Surrogate-model predictions

* P-6m2 MoC (10-10)/Pnma YF3 (010): ML-predicted r2SCAN+rVV10 (remark: this method failed a lab check: work of separation) work of separation 0.3 J/m²
* R-3m Bi2Se3 (0001)/F-43m ZnTe (111)A: ML-predicted r2SCAN+rVV10 work of separation 0.4 J/m²
* Co (0001)/Mg-terminated MgB2 (0001) (aluminium diboride type): ML-predicted r2SCAN+rVV10 (remark: this method has passed no lab check, and failed one on pairs that react) work of separation 3.17 J/m²
* Fm-3m Pt (111)/Pm-3m ScPt3 (111): ML-predicted r2SCAN+rVV10 work of separation 4.48 J/m²
* Pm-3m LiTl (110)/F-43m NiMnSb (110): ML-predicted r2SCAN+rVV10 work of separation 1.57 J/m²
* Fm-3m ScS (100)/Fd-3m LiGa (110): ML-predicted r2SCAN+rVV10 work of separation 1 J/m²
* Pnma ZrGe (110)/P-4m2 AlInP2 (001) [zincblende (100)]: ML-predicted r2SCAN+rVV10 (remark: this method failed a lab check: work of separation) work of separation 1.52 J/m²
* Fd-3m Ge(110) on Cmm2 V2MoO8(010): ML-predicted r2SCAN+rVV10 work of separation 1.34 J/m²
* Pm-3m VRh3 (100)/Fm-3m Co2FeSi (110): ML-predicted r2SCAN+rVV10 work of separation 5.04 J/m²
* P-62m TaN (11-20)/P4/nmm BaHCl (101): ML-predicted r2SCAN+rVV10 (remark: this method failed a lab check: work of separation) work of separation 0.58 J/m²
* I4/mcm CuAl2 (211)/Fm-3m Yb (100): ML-predicted r2SCAN+rVV10 work of separation 2.23 J/m²
* Pnma CoB(001) on Pm-3m LaZn(110): ML-predicted r2SCAN+rVV10 work of separation 3.59 J/m²
* Im-3m Mo (100)/Pnma CoB (110): ML-predicted r2SCAN+rVV10 work of separation 5.39 J/m²
* Pm-3m NdHg (100)/P63/mmc V2GaC (0001): ML-predicted r2SCAN+rVV10 work of separation 3.06 J/m²
* P-3m1 Co2AlSi2 (0001)/P-6m2 WC (10-10): ML-predicted r2SCAN+rVV10 work of separation 3.36 J/m²
* Pm-3n V3Ge (100)/Im-3m Nb (110): ML-predicted r2SCAN+rVV10 work of separation 4.51 J/m²
* Pm-3m FeNi3(111) on Ibam SiSe2(010): ML-predicted r2SCAN+rVV10 (remark: this method failed a lab check: work of separation) work of separation 1.85 J/m²
* Cmcm Pd3S (001)/P63/mcm Ti5Si3 (10-11): ML-predicted r2SCAN+rVV10 work of separation 4.28 J/m²
* I4/mcm Pt3Ge (101)/P63/mmc Ti2GaN (0001): ML-predicted r2SCAN+rVV10 work of separation 5.24 J/m²
* P63/mmc Dy (0001)/R-3m RbNdS2 (10-11): ML-predicted r2SCAN+rVV10 (remark: this method failed a lab check: work of separation) work of separation 1 J/m²
* P63/mmc Tm(0001) on R-3m KNdTe2(0001): ML-predicted r2SCAN+rVV10 (remark: this method failed a lab check: work of separation) work of separation 0.38 J/m²
* I-42d CdSnP2 (110)/Fm-3m Li2S (110): ML-predicted r2SCAN+rVV10 work of separation 1.08 J/m²
* Pm-3m BaMoO3 (110)/Immm Nb3B4 (001): ML-predicted r2SCAN+rVV10 work of separation 2.76 J/m²
* Pm-3m RuAl (100)/P4/mmm TaRu (110): ML-predicted r2SCAN+rVV10 work of separation 6.2 J/m²